Neither calculated nor measured, every value below is a machine-learned model's estimate of what the named method would find. Some random noise has been added.

The short answer is that the estimated hybrid DFT (HSE06) interstitial trapping energy (energy before capture minus energy after, neutral charge states throughout) for the complex formed when the Ag interstitial joins the AsV complex in α-Ge is 3.6 eV.
If estimated hybrid DFT (HSE06) is used for a vacant site bordered by one In and two Sb in substitutional positions in diamond-cubic germanium (Fd-3m, No. 227) (remark: all defects neutral), the resulting total vacancy-dopant binding energy is 4.3 eV.
Turning to a Sn_Ge-Sr_Si pair in zinc-blende Si0.5Ge0.5 (ordered alloy), the estimated hybrid DFT (HSE06) binding energy (positive means attraction) for neutral pair from neutral constituents amounts to about 0.5 eV.
Entry for the Ga_Ge substitutional defect at the interface of Ge (110) with an overlayer of YSi (remark: an idealized interface): estimated DFT (r2SCAN) interfacial segregation energy (energy at the preferred interface site, taking the semiconductor interior as zero) = -0.7 eV.
Checked the estimated DFT (r2SCAN) interfacial work of separation for the Ni (001)/rock salt-type MgO (001) stack with 6.3 atoms of Zr per square nanometre between the layers (remark: not checked against measurements) and got 1.2 J/m^2.
Estimated DFT (r2SCAN) segregation energy (energy change on moving the dopant from inside the semiconductor to its most stable interface site) for an interstitial Mn atom where PtGe2 (CaCl2 type) meets Si (001) (remark: an idealized interface): -1.1 eV.
Modelling a magnesium–fluorine defect pair (Mg_Ge–F_i) in zinc-blende Si0.5Ge0.5 (alloy in an ordered configuration) with estimated hybrid DFT (HSE06), one finds that the binding energy of the complex for neutral pair from neutral constituents (energy cost of separating the pair) is 2.22 eV.
The estimated hybrid DFT (HSE06) value of the association energy (neutral pair from neutral constituents, positive means attraction) for a pair made of substitutional H and substitutional Pt (H_Ge–Pt_Ge) in Ge (germanium) is about 1.6 eV.
Using estimated hybrid DFT (HSE06), we find that the E_b (positive means attraction) for neutral defects for the zirconium–silver complex (Zr_Ge–Ag_Ge) in α-Ge is about 1.2 eV.
Checked the estimated hybrid DFT (HSE06) binding energy Eb for neutral pair from neutral constituents (isolated defects minus complex) for the complex formed by a S substitutional on O and Sc at an interstitial site (S_{O}–Scᵢ) in hexagonal La₂O₃ and got 0.0 eV.
Question: For Pd (001) deposited over 1/3 ML of Ti on bixbyite-type Y2O3 (110) (remark: this method failed a lab check: a work of adhesion's change between two substrates), what is the work of separation in estimated r2SCAN+rVV10? Answer: 1.9 J/m^2.
